| compound | space group | functional | remark | result |
|---|---|---|---|---|
| Hf3N4 | #166 | ML-r2SCAN | - | r2SCAN high-frequency relative permittivity 9 |
| Y4Zr6In2Cu2Ag3 | #156 | ML-r2SCAN | - | G-modulus 37 GPa |
| ZnP3Al | #2 | ML-r2SCAN | - | G-modulus 45 GPa |
| amorphous Se87Al7Sc6 oxide | - | ML-r2SCAN | a learned potential made the glass | energy of formation per atom -1.6 eV atom⁻¹ |